Machine-learning estimates, not calculations

ML-r²SCAN+rVV10 predicts that tetragonal Cu2ZnSiTe4(001) covered by cubic ruthenium aluminide (100) (remark: this method failed a lab check: work of separation) has a work of separation of 2.97 J/m².